Approximate values from a learned model for possibly hypothetical materials (not calculations):

Within ML-r2SCAN + spin-orbit coupling, SbOF3 (space group Cmcm, orthorhombic) is found to have a valence spin splitting coefficient α of 0.0000 eV Å.
MgCaBaP2 (space group Cmc21, orthorhombic) was studied in ML-r2SCAN + spin-orbit coupling, where its valence spin splitting coefficient α equals 0.2699 eV Å.
BaBi2S4 (space group R-3m, rhombohedral) was studied in ML-r2SCAN + spin-orbit coupling, where its valence spin splitting coefficient α equals 0.0000 eV Å.
K4SiO3N2H4 (space group Cc, monoclinic) was studied in ML-r2SCAN + spin-orbit coupling, where its valence spin splitting coefficient α equals 0.0565 eV Å.